{"compound": "monoclinic MgGaSiN3", "space_group": "P21, #4", "method": "an ML model of a calculation of effective masses (r²SCAN on HSE06's structure, without spin-orbit coupling)", "average hole effective mass [m₀]": 1.86}